A fitted model's guesses for materials that may not exist:

Formula & Functional & d$_{min}$ (film–substrate) [angstrom] \\
\hline
TaTe$_2$(20$\bar{1}$) [C2/m] grown on La$_2$Si$_2$O$_7$(011) [P2$_1$/c] & ML-r2SCAN+rVV10 & 3.23 \\
PtSe$_2$(0001) [P$\bar{3}$m1] grown on Ge(100) [Fd$\bar{3}$m], coincidence cell 4 & ML-r2SCAN+rVV10 & 2.51 \\
RbAgO(100) [I4/mmm] grown on Zn$_2$SnO$_4$(010) [Imma] [spinel (110)] & ML-r2SCAN+rVV10 & 1.96 \\
Cu(111) [Fm$\bar{3}$m] grown on Bi$_2$O$_2$Te(101) [I4/mmm] & ML-r2SCAN+rVV10 & 2.23 \\
Cu$_2$ZnSiTe$_4$(001) [I$\bar{4}$2m] grown on BaS$_3$(001) [P$\bar{4}$2$_1$m] & ML-r2SCAN+rVV10 & 2.24 \\
MgTa$_2$O$_6$(100) [P4$_2$/mnm] grown on VN(100) [Fm$\bar{3}$m] & ML-r2SCAN+rVV10 & 1.96 \\
Ba$_2$BiSbO$_6$(10$\bar{1}$4) [R$\bar{3}$] grown on SnS$_2$(0001) [P$\bar{3}$m1] & ML-r2SCAN+rVV10 & 2.95 \\
P6/mmm SrPd5(0001) on P63/mmc SrAgP(10-10) & ML-r2SCAN+rVV10 & 2.34 \\
BAs(110) [F$\bar{4}$3m] grown on NaRhO$_2$(0001) [R$\bar{3}$m] & ML-r2SCAN+rVV10 & 2.93 \\
Ia-3 AgSbF6(110) on F-43m BP(110) & ML-r2SCAN+rVV10 & 1.46 \\
NbSi$_2$(10$\bar{1}$0) [P6$_2$22] grown on Bi$_2$O$_2$S(110) [Pnnm] & ML-r2SCAN+rVV10 & 1.82 \\
V(110) [Im$\bar{3}$m] grown on SrMg$_2$Bi$_2$(0001) [P$\bar{3}$m1] & ML-r2SCAN+rVV10 & 2.71 \\
Fm-3m VH2(111) on R-3m Sr2NI(0001) & ML-r2SCAN+rVV10 & 3.06 \\
Zn(0001) [P6$_3$/mmc] grown on SrSe(100) [Fm$\bar{3}$m] & ML-r2SCAN+rVV10 & 2.67 \\
P213 PdGa(100) on R-3m Ba3V2O8(01-12), fit 2 & ML-r2SCAN+rVV10 & 2.00 \\
Rh(111) [Fm$\bar{3}$m] grown on Pt(111) [Fm$\bar{3}$m] & ML-r2SCAN+rVV10 & 2.65 \\
Hf$_2$N$_2$S(01$\bar{1}$1) [P$\bar{3}$m1] grown on Nb$_3$Sn(100) [Pm$\bar{3}$n], coincidence cell 3 & ML-r2SCAN+rVV10 & 2.05 \\
VN(100) [Fm$\bar{3}$m] grown on Dy(0001) [P6$_3$/mmc] & ML-r2SCAN+rVV10 & 2.29 \\
AgBr(110) [Fm$\bar{3}$m] grown on Sr$_3$V$_2$O$_8$(0001) [R$\bar{3}$m] & ML-r2SCAN+rVV10 & 2.20 \\
Fm-3m Li2Te(111) on F-43m GaAs(111)A, fit 2 & ML-r2SCAN+rVV10 & 2.57 \\
BiNbO$_4$(110) [Pnna] grown on InSe(0001) [R3m] & ML-r2SCAN+rVV10 & 3.05 \\
CrN(100) [Fm$\bar{3}$m] grown on CaZrO$_3$(010) [Pnma], coincidence cell 2 & ML-r2SCAN+rVV10 & 2.03 \\
P-62m Pd2Si(0001) on Pm-3m BaSnO3(110), fit 2 & ML-r2SCAN+rVV10 & 1.64 \\
CdS(10$\bar{1}$0) [P6$_3$mc] grown on Co$_2$B(110) [I4/mcm] & ML-r2SCAN+rVV10 & 2.21 \\